| formula | theory | remark | conduction band discontinuity (insulator relative to the semiconductor) [eV] |
|---|---|---|---|
| film of Ca0.8Ge0.2O1.2 on GaN | ML-r2SCAN with hybrid band edges | a learned potential made the glass; this method failed a lab check | 1.21 |
| film of Ti0.9Mg0.1O1.9 on 1L MoS2 | ML-r2SCAN with hybrid band edges | a learned potential made the glass; this method failed a lab check | 0.59 |
| film of Pr0.9Hf0.1O1.55 on GaN | ML-r2SCAN with hybrid band edges | a learned potential made the glass; this method failed a lab check; 4f levels left out | 1.51 |
| film of ZnO0.61N0.26 on Ga2AsSb | ML-r2SCAN with hybrid band edges | a learned potential made the glass; this method failed a lab check | -0.03 |